V4Cr16In5Ir15 in P-3m1; ML-r2SCAN; fraction of incident sunlight absorbed by an opaque specimen: 39.7 %
Hf2V3Ru in No. 166; ML-r2SCAN; fraction of incident sunlight absorbed by an opaque specimen: 36.3 %
ScIn3Si9 in No. 12; ML-r2SCAN; fraction of incident sunlight absorbed by an opaque specimen: 45.7 %
NiIrZnIn in F-43m; ML-r2SCAN; fraction of incident sunlight absorbed by an opaque specimen: 38.9 %
Ta2V13Fe8Ru in No. 216; ML-r2SCAN; fraction of incident sunlight absorbed by an opaque specimen: 37.6 %
Mg4Ag2Zn in No. 166; ML-r2SCAN; fraction of incident sunlight absorbed by an opaque specimen: 20.4 %
Mn21InHg20 in No. 221; ML-r2SCAN; fraction of incident sunlight absorbed by an opaque specimen: 40.4 %
Hf5PtAl4 in P4/mmm; ML-r2SCAN; fraction of incident sunlight absorbed by an opaque specimen: 40.8 %
SrCo2Cu3 in No. 63; ML-r2SCAN; fraction of incident sunlight absorbed by an opaque specimen: 41.3 %
ZnHo6Te8 in No. 225; ML-r2SCAN+rVV10; fraction of incident sunlight absorbed by an opaque specimen: 64.4 %
Ti4PtN3 in No. 194; ML-r2SCAN; fraction of incident sunlight absorbed by an opaque specimen: 35.9 %
Ir6PtLa in No. 12; ML-r2SCAN; fraction of incident sunlight absorbed by an opaque specimen: 31.3 %